# Approximate values from a learned model for possibly hypothetical materials (not calculations)

Calculations on the interface of K$_{0.5}$Ag$_{0.5}$TaO$_{3}$ with LaGa$_{0.25}$Sc$_{0.75}$O$_{3}$, coherently strained to (001)-oriented K$_{0.5}$Ag$_{0.5}$TaO$_{3}$ with an ML model of a dielectric-dependent hybrid with spin–orbit coupling (remark: this method failed a lab check) yield a conduction-band edge of LaGa$_{0.25}$Sc$_{0.75}$O$_{3}$ above that of K$_{0.5}$Ag$_{0.5}$TaO$_{3}$ of 2.7 eV.

With an ML model of a dielectric-dependent hybrid with spin–orbit coupling, we obtain for the interface of SrHfO$_{3}$ with K$_{0.5}$Na$_{0.5}$Ta$_{0.5}$Nb$_{0.5}$O$_{3}$, coherently strained to (001)-oriented PrScO$_{3}$ (remark: this method failed a lab check) a conduction-band edge of K$_{0.5}$Na$_{0.5}$Ta$_{0.5}$Nb$_{0.5}$O$_{3}$ above that of SrHfO$_{3}$ of -2.6 eV.

Calculations on β-AlIn0.25Ga0.75O3/β-Al0.5In0.5GaO3 on β-Ga2O3(−201) with an ML model of a dielectric-dependent hybrid with spin–orbit coupling (remark: this method failed a lab check) yield a conduction-band edge of β-Al$_{0.5}$In$_{0.5}$GaO$_{3}$ above that of β-AlIn$_{0.25}$Ga$_{0.75}$O$_{3}$ of -0.5 eV.

With an ML model of a dielectric-dependent hybrid with spin–orbit coupling, we obtain for KTa0.25Sb0.75O3/La0.5Y0.5Sc0.5Lu0.5O3 on CaZrO3(001) (remark: this method failed a lab check) a conduction-band edge of La$_{0.5}$Y$_{0.5}$Sc$_{0.5}$Lu$_{0.5}$O$_{3}$ above that of KTa$_{0.25}$Sb$_{0.75}$O$_{3}$ of 3.9 eV.